1. Ni2RhY (111) (No. 123): ML-DFT (LDA) workfunction 3.98 eV
2. Ti(0001) (P63/mmc) contact on Cu3VSe4(100) (P-43m): ML-r2SCAN+rVV10 with HSE06 band edges (remark: this method failed a lab check) electron barrier height 0.65 eV